Formula  Space group  Theory  Remark  Predicted band-gap energy [eV]
Hf2Ta11Co4  #71  ML-r2SCAN  -  0.00
Cd3GeCl8  #166  ML-r²SCAN+rVV10  -  3.17
AuBr6N3Cl3  #130  ML-r²SCAN+rVV10  -  0.45
La2WCrC3  Cm  ML-r2SCAN  -  0.00
Co3BeSi4  #166  ML-r2SCAN  -  0.00
Zr7C2  Pca21  ML-r2SCAN  -  0.00
Ti3GaSi  #26  ML-r2SCAN  -  0.00
Er(OLi)S  P213  ML-r²SCAN+rVV10  4f levels left out  3.99
Zr3Ta2Sn3  #193  ML-r2SCAN  -  0.00
NaTiIr2O6  #65  ML-PBEsol  -  0.00
TaZr2Ga2C2  #194  ML-r2SCAN  -  0.00
Sn3O4  P21/c  ML-r²SCAN+rVV10  -  1.92
RaGdCuO2(BO3)  #100  ML-r2SCAN  -  0.64
Na3Li6VP2O12  #62  ML-TASK  -  4.51
Hf5TaC6  #12  ML-r2SCAN  -  0.00
Ta2Ti5Ge3N12O12  #187  ML-r2SCAN  -  0.32
Sr3LaSi4Pt2Rh7  P4mm  ML-r2SCAN  -  0.00
LaBiGeO6  #149  ML-r2SCAN  -  2.53
HfFeAs3  Pba2  ML-r2SCAN  -  0.00
Sr2LuInSe5  #36  ML-r2SCAN  -  1.78
RuRh5Sb  #4  ML-r2SCAN  -  0.00
ZrRuZn2  #59  ML-r2SCAN  -  0.00
RbAcCr2O8  #164  ML-r²SCAN+rVV10  -  3.15
W2IrSi3  Cm  ML-r2SCAN  -  0.00